Surrogate-model predictions

Task: estimate the ML-predicted r²SCAN+rVV10 result for Os (10-11) with a Pa (110) overlayer.
Answer: work of separation 5.84 J/m²

Task: estimate the ML-predicted r²SCAN+rVV10 result for VRh₃ (111) with a WB₂ (0001) overlayer.
Answer: work of separation 5.65 J/m²

Q: What does ML-predicted r²SCAN+rVV10 give for TaTe₂ (20-1) with an InTe (110) overlayer?
A: The work of separation is 0.42 J/m².

Task: estimate the ML-predicted r²SCAN+rVV10 result for P63/mmc La(0001) on P-3m1 MgI2(0001) (remark: this method failed a lab check: work of separation).
Answer: work of separation 0.33 J/m²

Task: estimate the ML-predicted r²SCAN+rVV10 result for NaF (100) with a NaInSe₂ (10-14) overlayer.
Answer: work of separation 0.31 J/m²

Task: estimate the ML-predicted r²SCAN+rVV10 result for P4/mmm NbRu(101) on P63/mmc Er(0001).
Answer: work of separation 3.56 J/m²

Q: What does ML-predicted r²SCAN+rVV10 give for Ni₃Si (110) with a CoPt (001) overlayer?
A: The work of separation is 4.34 J/m².

Q: What does ML-predicted r²SCAN+rVV10 give for LiCoO₂ (10-14) with an Ir₂P (110) overlayer (remark: this method failed a lab check: work of separation)?
A: The work of separation is 1.52 J/m².

Task: estimate the ML-predicted r²SCAN+rVV10 result for LaCuOSe (101) with a RbTmS₂ (10-11) overlayer.
Answer: work of separation 0.83 J/m²

Q: What does ML-predicted r²SCAN+rVV10 give for P-31c Ti6O(10-10) on Fddd TiSi2(111)?
A: The work of separation is 4.17 J/m².

Task: estimate the ML-predicted r²SCAN+rVV10 result for La₂Sn₂O₇ (100) with a LuS (100) overlayer (remark: this method failed a lab check: work of separation).
Answer: work of separation 3.64 J/m²

Task: estimate the ML-predicted r²SCAN+rVV10 result for P4/mmm CoPt(001) on Cmcm TaB(010).
Answer: work of separation 5.53 J/m²

Task: estimate the ML-predicted r²SCAN+rVV10 result for FeSi (110) with a Bi (01-12) overlayer (remark: this method failed a lab check: work of separation).
Answer: work of separation 1.54 J/m²

Q: What does ML-predicted r²SCAN+rVV10 give for Im-3m W(111) on P-3m1 AgScSe2(0001) (remark: this method failed a lab check: work of separation)?
A: The work of separation is 2.14 J/m².

Q: What does ML-predicted r²SCAN+rVV10 give for Ca₃VN₃ (010) with a Ru₄Si₃ (010) overlayer (remark: this method failed a lab check: work of separation)?
A: The work of separation is 1.34 J/m².

Q: What does ML-predicted r²SCAN+rVV10 give for P63/mmc NiSb(0001) on Fm-3m Ag(110)?
A: The work of separation is 2.2 J/m².

Q: What does ML-predicted r²SCAN+rVV10 give for NaBr (100) with a Zr₃O (0001) overlayer (remark: this method failed a lab check: work of separation)?
A: The work of separation is 0.52 J/m².

Q: What does ML-predicted r²SCAN+rVV10 give for CuScO₂ (10-10) with a CrB (010) overlayer (remark: this method failed a lab check: work of separation)?
A: The work of separation is 2.06 J/m².

Q: What does ML-predicted r²SCAN+rVV10 give for Bi₂Te₂Se (0001) with a TaTe₂ (20-1) overlayer (remark: this method failed a lab check: work of separation)?
A: The work of separation is 0.28 J/m².

Task: estimate the ML-predicted r²SCAN+rVV10 result for CaO (100) with a Ni₃B (001) overlayer (remark: this method failed a lab check: work of separation).
Answer: work of separation 1.6 J/m²

Task: estimate the ML-predicted r²SCAN+rVV10 result for hexagonal Si₃N₄ (10-10) with a Ti₂AlC (0001) overlayer (remark: this method failed a lab check: work of separation).
Answer: work of separation 4.21 J/m²

Task: estimate the ML-predicted r²SCAN+rVV10 result for C2/c GdNbO4(22-1) on Fm-3m CeO2(111).
Answer: work of separation 1.5 J/m²

Q: What does ML-predicted r²SCAN+rVV10 give for Fm-3m Pt(111) on I4/mcm Mo5Si3(101)?
A: The work of separation is 4.8 J/m².

Task: estimate the ML-predicted r²SCAN+rVV10 result for LaNi₂ (111) with a Ho (0001) overlayer.
Answer: work of separation 2.64 J/m²

Task: estimate the ML-predicted r²SCAN+rVV10 result for PbSe (100) with a Pd (100) overlayer (remark: this method failed a lab check: work of separation).
Answer: work of separation 2.06 J/m²

Task: estimate the ML-predicted r²SCAN+rVV10 result for Im-3m Ta(100) on I-42d CuBSe2(103) (remark: this method failed a lab check: work of separation).
Answer: work of separation 2.72 J/m²

Q: What does ML-predicted r²SCAN+rVV10 give for CoGe (110) with a Ni₃Si (110) overlayer?
A: The work of separation is 3.83 J/m².

Q: What does ML-predicted r²SCAN+rVV10 give for NdSe (100) with a V₃S (110) overlayer?
A: The work of separation is 1.85 J/m².

Q: What does ML-predicted r²SCAN+rVV10 give for I4/mmm WSi2(001) on Fd-3m LaNi2(100)?
A: The work of separation is 3.68 J/m².

Task: estimate the ML-predicted r²SCAN+rVV10 result for Immm Nb3B4(001) on Immm Rb2PtS2(001) (remark: this method failed a lab check: work of separation).
Answer: work of separation 0.36 J/m²

Q: What does ML-predicted r²SCAN+rVV10 give for CaF₂ (110) with a Pt (110) overlayer (remark: this method failed a lab check: work of separation)?
A: The work of separation is 0.77 J/m².

Task: estimate the ML-predicted r²SCAN+rVV10 result for SrMg₂N₂ (0001) with a Sr₂NI (0001) overlayer.
Answer: work of separation 0.22 J/m²